RbCuCoF₆ (space group C2/c)
functional: ML-r2SCAN meta-GGA
estimated bandgap energy: 0.94 eV

Zr₂Ru₅SiB₂ (space group P4/mbm)
functional: ML-r2SCAN meta-GGA
estimated bandgap energy: 0.00 eV

Ni₁₅Pt₉Rh₃Au₅ (space group Immm)
functional: ML-r2SCAN meta-GGA
estimated bandgap energy: 0.00 eV

Mn₁₂Nb₄Zn₃Ni₃N₈ (space group P6̄m2)
functional: ML-r2SCAN meta-GGA
estimated bandgap energy: 0.00 eV